Estimated by a model fitted to DFT

crystal	case	theory	remark	result
3C-SiC	S–H defect pair (S_C–H_i)	ML-estimated HSE06	shallow levels aren't counted	(3+/+) CTL above the VBM 0.58 eV
monoclinic HfO2	interstitial Cu atom neighboring an interstitial vanadium atom	estimated HSE06	-	complex binding energy for neutral defects (energy cost of separating the pair) 1.01 eV